Within ML-r²SCAN, C$_{13}$H$_{13}$OP [No. 7] is found to have an ε$_{∞}$ (r2SCAN) of 2.83.

Within ML-r2SCAN and HSE06, IrCdCaO$_{5}$ [No. 15] is found to have an electronic contribution to the dielectric constant of 6.62.